cubic Fe1 Ga1 Ir1 Ni1 (F-43m, #216)
functional: ML-DFT-r2SCAN
solar absorptivity of the opaque material: 43.3 %

rhombohedral Bi2 Ni6 S1 (R-3m, #166)
functional: ML-DFT-r2SCAN
solar absorptivity of the opaque material: 42.8 %

Ga2CoSi14Ni12Sn7 (Cmcm)
functional: ML-DFT-r2SCAN
solar absorptivity of the opaque material: 42.9 %

Sr3Zn7Pt4Rh14 (P31m)
functional: ML-DFT-r2SCAN
solar absorptivity of the opaque material: 33.5 %

Gd5Sc2B2Pb3I2 (Amm2)
functional: ML-DFT-r2SCAN
solar absorptivity of the opaque material: 55.5 %

tetragonal Ag1 Cu3 In1 Rh2 Zn7 (P4mm, #99)
functional: ML-DFT-r2SCAN
solar absorptivity of the opaque material: 27.4 %

tetragonal Co4 Cu1 Fe1 Ti11 (P4/mmm, #123)
functional: ML-DFT-r2SCAN
solar absorptivity of the opaque material: 42.1 %

rhombohedral In3 Ir4 La1 Pd2 Ta2 (R3m, #160)
functional: ML-DFT-r2SCAN
solar absorptivity of the opaque material: 47.2 %

tetragonal La1 O24 W8 (I4/mmm, #139)
functional: ML-r²SCAN+U
solar absorptivity of the opaque material: 62.6 %

tetragonal Au1 C1 Hf2 Rh1 (P4/mmm, #123)
functional: ML-DFT-r2SCAN
solar absorptivity of the opaque material: 48.2 %

rhombohedral Au2 Ca2 Cs3 Mg4 Sn12 (R-3m, #166)
functional: ML-DFT-r2SCAN
solar absorptivity of the opaque material: 47.4 %

Zr4Pt3Pd (Pmm2)
functional: ML-DFT-r2SCAN
solar absorptivity of the opaque material: 43.4 %

tetragonal Co2 Ga5 Ge1 Ir3 (P42/nnm, #134)
functional: ML-DFT-r2SCAN
solar absorptivity of the opaque material: 43.5 %

tetragonal Ba2 Ge4 Pd3 W1 (P-4m2, #115)
functional: ML-DFT-r2SCAN
solar absorptivity of the opaque material: 44.8 %

orthorhombic Ag1 In2 Zn1 (Amm2, #38)
functional: ML-DFT-r2SCAN
solar absorptivity of the opaque material: 15.5 %

CaLaMg4Pt2 (Amm2)
functional: ML-DFT-r2SCAN
solar absorptivity of the opaque material: 37.0 %

LaBaPdPt (Amm2)
functional: ML-DFT-r2SCAN
solar absorptivity of the opaque material: 52.2 %

CaY5Mg5Zn6Ga8 (Cmcm)
functional: ML-DFT-r2SCAN
solar absorptivity of the opaque material: 39.0 %

Sc3WB7 (Cmcm)
functional: ML-DFT-r2SCAN
solar absorptivity of the opaque material: 51.3 %

hexagonal C2 Ga1 V3 (P63/mmc, #194)
functional: ML-DFT-r2SCAN
solar absorptivity of the opaque material: 45.1 %

rhombohedral Ag1 Cu2 Ga4 Pt1 (R-3m, #166)
functional: ML-DFT-r2SCAN
solar absorptivity of the opaque material: 27.2 %

orthorhombic Mn1 Pd14 Ta1 (Cmmm, #65)
functional: ML-DFT-r2SCAN
solar absorptivity of the opaque material: 32.4 %

tetragonal La1 Pd4 Y1 (P4/mmm, #123)
functional: ML-DFT-r2SCAN
solar absorptivity of the opaque material: 48.5 %

orthorhombic Al1 Zn1 Zr2 (Cmmm, #65)
functional: ML-DFT-r2SCAN
solar absorptivity of the opaque material: 42.1 %